Machine-learning estimates, not calculations

Q: What does surrogate HSE give for the vacancy–vacancy complex (VN–VN) in GaN?
A: The E_bind (Vac_N× + Vac_N• -> (Vac_N-Vac_N)•, positive means attraction) is 0.46 eV.

Q: What does ML-HSE give for the titanium–phosphorus complex (TiHf–PHf) in baddeleyite-type HfO₂?
A: The E_bind (P_Hf• + Ti_Hf• -> (P_Hf-Ti_Hf)••, positive means attraction) is 0.48 eV.

Q: What does ML-estimated HSE give for the nickel–lithium complex (Niᵢ–Liᵢ) in beta-Ga₂O₃?
A: The E_bind (Liᵢ• + Niᵢ• -> (Liᵢ-Niᵢ)••, positive means attraction) is -0.31 eV.

Q: What does ML-estimated HSE give for Si on In's site next to interstitial Fe in bixbyite In2O3 (space group Ia-3)?
A: The E_bind (neutral defects, positive means attraction) is 0.54 eV.

Task: estimate the surrogate HSE result for the oxygen–chlorine complex (OC–ClC) in 4H-SiC.
Answer: E_bind (Cl_C• + O_C• -> (Cl_C-O_C)••, positive means attraction) 1.03 eV

Q: What does ML-HSE give for the rhenium–magnesium complex (ReAl–MgAl) in alpha-Al₂O₃ (space group R3̄c)?
A: The E_bind (Mg_Al′ + Re_Al× -> (Mg_Al-Re_Al)′, positive means attraction) is 0.09 eV.